ML estimates:

formula, symmetry, system, theory, result
orthorhombic Ca₃AlSb₃, "Cmce, #64", "neutral V_{Ca}, Ca-rich", ML-r²SCAN+rVV10, formation energy 3.68 eV
monoclinic Bi₂SiO₅, "P2₁/c, #14", -, ML-r2SCAN, K_0 61 GPa